Properties predicted by machine learning for real and hypothetical materials (not simulated directly).

Ca2Ga3O5(OH)3 (space group #64) | ML-r2SCAN | effective hole mass 8.1 m₀
Na(NH3)2NH2 (space group #14) | ML-r²SCAN+rVV10 | effective hole mass 5.9 m₀